Surrogate-model predictions

| Formula | Method | Remark | Work of separation [J m⁻²] |
|---|---|---|---|
| Fm-3m YB12(110) on R-3c InF3(10-14) | ML-estimated r²SCAN+rVV10 | this method failed a lab check: work of separation | 2.63 |
| I41/amd Sn(100) on P63/mmc MnBi(10-10) | ML-estimated r²SCAN+rVV10 | - | 0.92 |
| Yb(110) on CrSb(0001) | ML-estimated r²SCAN+rVV10 | - | 1.88 |
| Ca₃PN(110) on SiGe(110) | ML-estimated r²SCAN+rVV10 | - | 1.34 |
| Co₂FeSi(100) on FePt(101) | ML-estimated r²SCAN+rVV10 | - | 4.55 |
| P-6m2 TaN(11-20) on I-42m Cu2CdGeSe4(103) | ML-estimated r²SCAN+rVV10 | this method failed a lab check: work of separation | 2.2 |
| P-3m1 TiSe2(0001) on Cmcm CaSO4(100) | ML-estimated r²SCAN+rVV10 | this method failed a lab check: work of separation | 0.26 |
| ZnAl₂O₄(110) on Sr₂Nb₂O₇(010) | ML-estimated r²SCAN+rVV10 | - | 1.19 |
| YIr₂(100) on RbI(110) | ML-estimated r²SCAN+rVV10 | this method failed a lab check: work of separation | 0.7 |
| Im-3m Ta(100) on Pnma PtSi(101) | ML-estimated r²SCAN+rVV10 | - | 4.18 |
| Bi₂O₂Se(112) on Cs₂S(100) | ML-estimated r²SCAN+rVV10 | - | 0.55 |
| ZrIr₃(100) on MnO₂(100) | ML-estimated r²SCAN+rVV10 | this method failed a lab check: work of separation | 3.16 |